Machine-learning estimates for real and hypothetical materials (not first-principles results)

crystal; space group; case; functional; remark; result
Cr1 Ge6 Tb2; #21; -; ML-DFT (r2SCAN); -; formation energy -0.41 eV atom⁻¹
InNbO4(110) deposited on BaO(100); -; -; ML-r2SCAN+rVV10; this method failed a lab check; separation work 1.10 J/m^2
Tb4MgZr2BeO12; P21/c; -; ML-DFT (r2SCAN); -; valence-band hole effective mass 3.3 m₀
Pd8Bi7; R3m; -; ML-r2SCAN+rVV10; -; shear modulus 24.1 GPa
Bi2S2Se; I23; -; ML-r2SCAN+rVV10; -; direction-averaged coefficient of linear thermal expansion (CLTE) at 300 K 16.2 10⁻⁶/K
amorphous hafnium niobium magnesium oxide (Nb/(Hf+Nb+Mg) = 0.24, Mg/(Hf+Nb+Mg) = 0.07); -; -; ML-r2SCAN+rVV10; a learned potential made the glass; Young modulus 131 GPa
amorphous Fe-P-Co (24 at.% P and 19 at.% Co, balance Fe); -; -; ML-DFT (r2SCAN); a learned potential made the glass; material density 7.26 g/cc
Mg(0001) coating on quartz-type SiO2(0001); -; -; ML-r2SCAN+rVV10; this method failed a lab check; ideal work of separation (W_sep) 0.19 J/m^2
Ca12 Po1 Se15 Zn4; #160; -; ML-r2SCANh; -; predicted bandgap 2.12 eV
Rh1 Ti2 V2(1 0 5) surface; #139; -; ML-DFT (r2SCAN); -; electron work function 4.38 eV
As3 La2 Pd4 Zn1; #115; -; ML-hybrid DFT (HSE06); -; predicted bandgap 0.00 eV
O6 S1 Ti2; #8; -; ML-hybrid DFT (HSE06); -; predicted bandgap 3.08 eV
amorphous Sb-Te-Nb (43 at.% Te and 11 at.% Nb, balance Sb); -; -; ML-r2SCAN+rVV10; a learned potential made the glass; Young modulus 26.5 GPa
Au1 In1 Po1 S1; #24; -; ML-hybrid DFT (HSE06); -; predicted bandgap 0.36 eV
junction between PbZrO3 and BiScO3 on Ba0.5Ca0.5ZrO3(001); -; -; an ML model of a dielectric-dependent hybrid+SOC; this method failed a lab check; ΔEc (second layer relative to the first layer) -0.05 eV
Au7 Hg1(0001) surface; #166; -; ML-RPBE; -; ΔE_H (RPBE) 0.35 eV
Br6 Cu2 K3; #139; -; ML-DFT (r2SCAN); -; formation energy -1.25 eV atom⁻¹
Na2CaHgF6; R3; -; ML-DFT (r2SCAN); -; formation energy -2.92 eV atom⁻¹
Ir1 Y3(1 0 0) surface; #62; -; ML-DFT (r2SCAN); -; specific surface energy 1.12 J/m^2
Sc2Pt on GaSb(110); -; -; ML-r2SCAN with HSE06 band edges; this method failed a lab check; electron injection barrier 0.22 eV
melt-quenched amorphous Ta-doped HfO2 (20 cation % Ta); -; -; ML-DFT (r2SCAN); a learned potential made the glass; zero-frequency dielectric constant 19.3
Ca6 Ga9 La2 Ni3 O28(1 1 3) surface; #99; -; ML-DFT (PBEsol); -; electron work function 5.61 eV
Al2 O6 Zn1 Zr1; #14; -; ML-r2SCAN and HSE06; -; ε(0) 18.3
Al2 Pt9 W1; #123; Al–W exchange defect, charge: 0; ML-DFT (r2SCAN); -; defect formation energy E_form of a closely spaced antisite pair -0.15 eV